ML estimates for possibly hypothetical materials (not simulated directly):

* PrHfSbO$_6$ (space group P312, no. 149): ML-r2SCAN ρ 6.97 g/cm³